La₄Pt (space group I4₁/amd) by ML-r2SCAN -> interband imaginary permittivity ε″ at 1.5 eV 31.3
MgSeO3 (space group P21/c) by ML-r2SCAN -> summed IR intensity ΣI_IR 2817 km/mol
AgGeF₃ (space group P2₁/c) by ML-r2SCAN -> n-type DOS effective mass 1.32 m_0
La₄Cu₃Bi₈ (space group P4̄m2) by ML-r2SCAN+rVV10 -> max. atomic moment 0.145 μB
Ca₂Au₃Bi₂ (space group R3̄m) by ML-r2SCAN -> C33 78 GPa
P₄Mo₂O₁₃ (space group P1) by ML-r2SCAN+U and HSE06 -> piezoelectric coefficient d33 maximized over crystal orientation 2.1 pC/N
Hf₃Cu₂Ga₄ (space group C2/m) by ML-r2SCAN -> interband imaginary permittivity ε″ at 1 eV 24.4
K₃Ag₃As₂ (space group R3̄m), interstitial hydrogen atom, in the growth that favours it most by ML-r2SCAN+rVV10 with HSE06 band edges (remark: further charges may be stable) -> formation energy at the VBM for charge state 0 1.92 eV
RbAlAuSe₂ (space group Cmme) by ML-r2SCAN + spin-orbit coupling -> band gap Eg including spin-orbit coupling (r2SCAN) 1.46 eV
(001)-oriented Zn₂NbO₃N surface (space group Cmcm) by ML-r2SCAN -> estimated surface gap 2.05 eV
Sr₄₇FeSn₁₆O₁₆ (space group Cm) by ML-r2SCAN -> energy advantage of parallel spin alignment over the best alternative arrangement -4 meV per magnetic atom
Sc₃ZnGa₃Si₂ (space group P6̄2m) by ML-r2SCAN -> interband imaginary permittivity ε″ at 2 eV 25.5
C₁₅H₁₂Si₂O₃ (space group P6₃mc) by ML-r2SCAN+rVV10 shifted to the HSE06 gap -> α_dir(589 nm) 0.0 per μm
La₈In₂Po (space group C2/m) by ML-r2SCAN -> hyperbolic window width 0.000 eV
Sc2Mo2O7 (space group I41/a) by ML-HSE06 -> electronic contribution to the polarizability 18.4 Å³ per formula unit
Zr₈C₃N (space group R3̄m) by ML-r2SCAN -> Re εr at 633 nm wavelength 0.1